Neural-network predictions for materials that may not exist:

ML-r²SCAN gives tetragonal gallium(III) sulfide (Ga2S3) (I41/amd, No. 141) a r2SCAN gap without the coupling of 1.50 eV.

ML-r²SCAN predicts that Sr2AlSi2O6N (P-421m) has a r2SCAN gap without the coupling of 4.61 eV.

ML-r²SCAN gives tetragonal NaBa4CuO10C2 (I-42m, No. 121) a r2SCAN gap without the coupling of 1.52 eV.

ML-r²SCAN gives monoclinic YLaK2S4 (P2/m, No. 10) a r2SCAN gap without the coupling of 2.76 eV.

ML-r²SCAN gives monoclinic K3FrAs4S12 (P2/m, No. 10) a r2SCAN gap without the coupling of 2.02 eV.

ML-r²SCAN gives triclinic MnTl6Br8 (P-1, No. 2) a r2SCAN gap without the coupling of 2.70 eV.

ML-r²SCAN gives hexagonal ZnCaH4 (P63, No. 173) a r2SCAN gap without the coupling of 3.71 eV.

ML-r²SCAN predicts that orthorhombic VBaCsO4 (Pnma, No. 62) has a r2SCAN gap without the coupling of 4.41 eV.

ML-r²SCAN gives Sr3PbHf2O9 (P-3m1) a r2SCAN gap without the coupling of 3.37 eV.

ML-r²SCAN gives Bi2W3O10(MnO3)2 (R3) a r2SCAN gap without the coupling of 1.69 eV.

ML-r²SCAN predicts that triclinic C4H6N6O6 (P-1, No. 2) has a r2SCAN gap without the coupling of 2.24 eV.

ML-r²SCAN predicts that C6H13N3O9S2 (P-1) has a r2SCAN gap without the coupling of 3.89 eV.